Rough figures, taken from calculations and perturbed at random

HfO2 (Pca21), Sc on Hf's site next to a vacancy of O | approximate hybrid DFT (HSE06) | (+/0) donor level above the valence band: 4.22 eV